Estimates for ideal, clean interfaces

Pm-3m FeCo(110) on Fm-3m Ir(100) by ML-r2SCAN+rVV10 => interface separation energy 5.41 J/m2
orthorhombic BiF3(100) on a cubic SnTe(100) substrate by ML-r2SCAN+rVV10 => interface separation energy 0.42 J/m2